Throughout this document, values are a machine-learned model's estimates of what the named functional would produce, not calculations or measurements. Some random noise has been added.

If you need the relaxed work of separation (impurity left on the energetically preferred surface) for AgMg(110) deposited over a sheet density of 3.3e14 F atoms per cm² on Mg-terminated MgB2(0001) (remark: this method has passed no lab check, and failed one on pairs that react), ML-estimated r²SCAN+rVV10 gives 1.7 J m-2.
The ML-estimated HSE06 number for the total association energy (energy released when the vacancy and all dopants come together, all species neutral) of a vacant site bordered by two Ga and two Bi in substitutional positions in diamond-cubic germanium (Fd-3m, #227) is 4.68 eV.
Within the ML-estimated r²SCAN approximation, the relaxed work of separation (cost per unit area of detaching the film, with the impurity on the more favourable face) for the Co(0001)/CaF2(111) interface after the addition of a sheet density of 9.2e14 F atoms per cm² (remark: not checked against measurements) takes the value about 0.4 J m-2.
The ML-estimated r²SCAN+rVV10 result for the relaxed film-substrate work of separation of Ru(0001) on B-terminated ZrB2(0001) with C at 7.7 atoms per nm² trapped beneath the film (remark: this method has passed no lab check, and failed one on pairs that react) is 4.3 J m-2.
